- Sc<sub>4</sub>Co<sub>7</sub>Ge<sub>6</sub> (space group #229), neutral Sc vacancy, Sc-rich: ML-r2SCAN ΔM<sub>net</sub> 0.06 μB
- zirconium tungstate (space group #198): ML-DD-r2SCANH with spin-orbit coupling smallest vertical gap relative to the band gap E<sub>g</sub>, both from DD-r2SCANH 0.034 eV